# Estimates from a network trained on simulations for real and hypothetical materials (not calculations)

We ran ML-r²SCAN on the (010) surface plane of RbTa3O8 in No. 63 and found that its valence band maximum below the vacuum level is 5.7 eV.